Estimates for ideal, clean interfaces

With estimated r²SCAN+rVV10, we obtain for Mn5Si3-type Y5Si3(0001) on a hexagonal Re(0001) substrate a work of separation W_sep of 3.52 J m-2. Calculations on tetragonal MnPd(001) on a cubic InP(100) substrate with estimated r²SCAN+rVV10 (remark: this method failed a lab check: work of separation) yield a work of separation W_sep of 2.44 J m-2. Calculations on tetragonal MoSi2(101) on a body-centered cubic Ta(100) substrate with estimated r²SCAN+rVV10 yield a work of separation W_sep of 4.98 J m-2. Calculations on cubic LaRh2(100) on a hexagonal ScB2(11-20) substrate with estimated r²SCAN+rVV10 yield a work of separation W_sep of 3.94 J m-2.